Machine-learning estimates, not calculations

Q: What does ML-r2SCAN+rVV10 give for TiO2(101) [I4_1/amd] on top of BaO(100)?
A: The work of separation (WoS) is 1.01 J m-2.

Q: What does ML-r2SCAN+rVV10 give for CdCl2(0001) on top of GaP(110)?
A: The work of separation (WoS) is 0.17 J m-2.

Task: estimate the ML-r2SCAN+rVV10 result for CsO(011) on top of Sr2PdO3(001).
Answer: work of separation (WoS) 0.32 J m-2

Q: What does ML-r2SCAN+rVV10 give for PdHg(111) on top of HfH2(101)?
A: The work of separation (WoS) is 2.32 J m-2.

Task: estimate the ML-r2SCAN+rVV10 result for InF3(10-14) on top of Ta3N5(001).
Answer: work of separation (WoS) 1.73 J m-2

Task: estimate the ML-r2SCAN+rVV10 result for TmAu(110) on top of YF3(010) (remark: this method failed a lab check: work of separation).
Answer: work of separation (WoS) 0.88 J m-2

Q: What does ML-r2SCAN+rVV10 give for TiC(100) on top of KN3(001) (remark: this method failed a lab check: work of separation)?
A: The work of separation (WoS) is 0.95 J m-2.

Q: What does ML-r2SCAN+rVV10 give for cubic TaN(100) on top of TbHg(110)?
A: The work of separation (WoS) is 2.28 J m-2.

Q: What does ML-r2SCAN+rVV10 give for CoS2(100) on top of La2GeI2(0001) (remark: this method failed a lab check: work of separation)?
A: The work of separation (WoS) is 0.33 J m-2.